Output of a DFT surrogate (not first-principles results).

With ML-r2SCAN+rVV10, we obtain for the (011̄) surface plane of C₈H₈O₃ (space group P1̄) a surface energy of 0.1 J/m².